Learned estimates of DFT results for possibly hypothetical materials

* PbO(001)–TiN(001) interface: ML-r2SCAN+rVV10 (remark: this method failed a lab check) work of separation 0.41 J/m2
* V-ended SrVO3(001)–Ba(110) interface: ML-r2SCAN+rVV10 (remark: this method failed a lab check) work of separation 2.52 J/m2
* CoSi2(111)–Cd(0001) interface: ML-r2SCAN+rVV10 (remark: this method failed a lab check) work of separation 1.61 J/m2
* Ga(010) on PdSi(011) (MnP structure): ML-r2SCAN+rVV10 (remark: this method failed a lab check) work of separation 2.10 J/m2